Compound & Symmetry & Method & Resistivity ρ at 300 K [μΩ·cm] \\
\hline
DyIr₃Mg₂ & P3̄m1, No. 164 & ML-r2SCAN meta-GGA & 4.9 \\